| formula | space group | method | result |
|---|---|---|---|
| Ca<sub>2</sub>RuO<sub>4</sub> | No. 91 | ML-r2SCAN and PBEsol+U | electronic permittivity 6.59 |
| Ca<sub>2</sub>VO<sub>4</sub>Cl | No. 57 | ML-DFT-r2SCAN | electronic permittivity by r2SCAN 3.33 |
| MnCuAl<sub>2</sub>Te<sub>4</sub> | No. 82 | ML-DFT-r2SCAN | electronic permittivity by r2SCAN 7.69 |
| YHf2Tl2Cu3S8 | P-31m | ML-DFT-r2SCAN | electronic permittivity by r2SCAN 8.2 |
| Ra<sub>3</sub>W<sub>2</sub>O<sub>9</sub> | No. 8 | ML-r2SCAN+U | electronic permittivity 4.12 |
| Cs<sub>2</sub>In<sub>2</sub>Te<sub>3</sub> | No. 12 | ML-DFT-r2SCAN | electronic permittivity by r2SCAN 6.00 |
| LiAlSiSe4 | I-4 | ML-DFT-r2SCAN | electronic permittivity by r2SCAN 5.05 |
| UO<sub>2</sub> | No. 88 | ML-DFT-HSE06 | electronic permittivity 5.44 |
| Ba<sub>2</sub>SmMgN<sub>3</sub> | No. 123 | ML-DFT-HSE06 | electronic permittivity 6.58 |
| Gd<sub>2</sub>Nb<sub>2</sub>O<sub>7</sub>F | No. 61 | ML-DFT-HSE06 | electronic permittivity 4.68 |
| Mn<sub>2</sub>VO<sub>5</sub> | No. 15 | ML-DFT-r2SCAN | electronic permittivity 6.50 |
| SrBaO<sub>2</sub> | No. 166 | ML-DFT-HSE06 | electronic permittivity 3.50 |
| Ba<sub>4</sub>Nb<sub>2</sub>InFeS<sub>12</sub> | No. 70 | ML-DFT-HSE06 | electronic permittivity 7.35 |
| SrCd<sub>4</sub>CoO<sub>7</sub> | No. 122 | ML-DFT-HSE06 | electronic permittivity 4.75 |
| Rb2BaMnO4 | P21/m | ML-DFT-HSE06 | electronic permittivity 3.19 |
| Li<sub>6</sub>Zr<sub>6</sub>FBr<sub>18</sub> | No. 1 | ML-r2SCAN and HSE06 | electronic permittivity 4.39 |
| C<sub>10</sub>H<sub>18</sub>O<sub>7</sub> | No. 4 | ML-DFT-r2SCAN | electronic permittivity by r2SCAN 2.33 |
| LuTaO<sub>4</sub> | No. 88 | ML-DFT-HSE06 | electronic permittivity 4.11 |
| C16H15BrN2S2 | P-1 | ML-DFT-r2SCAN | electronic permittivity by r2SCAN 3.22 |
| Ca<sub>2</sub>Mg<sub>2</sub>SnSb<sub>2</sub>O<sub>3</sub> | No. 78 | ML-r2SCAN and r2SCAN+rVV10 | electronic permittivity 9.2 |
| Sr<sub>2</sub>Co<sub>2</sub>SeSF<sub>2</sub> | No. 99 | ML-DFT-r2SCAN | electronic permittivity 7.11 |
| Ba<sub>3</sub>ZnTiWO<sub>9</sub> | No. 156 | ML-DFT-r2SCAN | electronic permittivity by r2SCAN 4.70 |
| MgAl<sub>2</sub>Zr<sub>3</sub>O<sub>10</sub> | No. 8 | ML-DFT-r2SCAN | electronic permittivity 3.80 |